Surrogate-model predictions

formula	system	method	remark	thermodynamic charge transition level (+2/+1) from the valence band [eV]
α-Al2O3	complex of Be in place of one Al atom and substitutional C on the O sublattice	estimated HSE06	shallow levels aren't counted	3.08